Within ML-r2SCAN, amorphous W75Co14Te11 (remark: a learned potential made the glass) is found to have a density of 15.85 g/cm³.

Within ML-r2SCAN+rVV10, amorphous Hf35.3Al3.1O34.5N27.1 (remark: a learned potential made the glass) is found to have a density of 9.68 g/cm³.